Calculated results with some random noise added

When O at an interstitial site paired with Ge at a site normally held by Zr at nearest-neighbour distance in monoclinic ZrO2 is calculated with approximate HSE06, the -2/-4 thermodynamic level (from VBM) is 4.75 eV. When a vacant O site next to a V_O vacancy in monoclinic HfO2 is calculated with approximate HSE06, the transition level above valence band (+1/0) is 4.28 eV. We ran approximate HSE06 on mobile interstitial Ar with charge 0 in GeO2 (rutile) and found that its long-range migration barrier (along [0 0 1]) is 0.19 eV. When a complex of a Be_B substitution and Be substituting for B in h-BN (P63/mmc) is calculated with approximate HSE06, the location of ε(0/-1) above the valence band edge is 0.91 eV. When a nearest-neighbor pair of titanium replacing a magnesium atom and fluorine substituting for oxygen in rock-salt MgO is calculated with approximate HSE06 (remark: at or just beyond a band edge in HSE06), the thermodynamic charge transition level (0/-1) from the valence band is 6.68 eV. We ran approximate HSE06 on the F_O-V_O complex in cubic Y2O3 (remark: F_O–v_O(-1) has rearranged away from the named sites) and found that its -1/-2 ionization level above the VBM is 5.46 eV. We ran approximate HSE06 on a complex of Ga substituting for Si and a Co_i interstitial in diamond cubic Si and found that its Fermi-level-dependent binding energy at the valence band's top is 0.6 eV. When the nearest-neighbour pair of Hf at a site normally held by In and the W-on-In substitution in crystalline InGaZnO4, with Ga and Zn ordered in rows is calculated with approximate HSE06 (remark: Hf_In–W_In(+4) may not be converged), the ε(+4/+3) above the valence band maximum is 1.92 eV.